Machine-learning estimates, not calculations

With surrogate r2SCAN+rVV10, we obtain for the Fm-3m Cu(110)/P-6m2 MoP(10-11) interface an ideal work of separation of 3.31 J/m2.
Calculations on the Pnma Ir2Si(010)/I4/mcm W2B(001) interface with surrogate r2SCAN+rVV10 yield an ideal work of separation of 5.76 J/m2.
With surrogate r2SCAN+rVV10, we obtain for Rh(111) on WO2(100) (tugarinovite structure) (remark: this method has passed no lab check, and failed one on pairs that react) an ideal work of separation of 2.23 J/m2.
Calculations on R-3m PtCoO2(01-12) on P42/mnm IrO2(100) with surrogate r2SCAN+rVV10 yield an ideal work of separation of 2.15 J/m2.
With surrogate r2SCAN+rVV10, we obtain for Fm-3m Rb2PtCl6(100) on Immm Na2PtO2(010) an ideal work of separation of 0.78 J/m2.
With surrogate r2SCAN+rVV10, we obtain for the Fm-3m LaMg3(111)/R-3c LaAlO3(0001) interface (remark: this method failed a lab check: work of separation) an ideal work of separation of 1.7 J/m2.
With surrogate r2SCAN+rVV10, we obtain for the Pnma YScO3(001)/P4/nmm LaOF(100) interface an ideal work of separation of 1.57 J/m2.
With surrogate r2SCAN+rVV10, we obtain for the Cmcm NbB(010)/I4/mcm Nb5Si3(110) interface an ideal work of separation of 4.29 J/m2.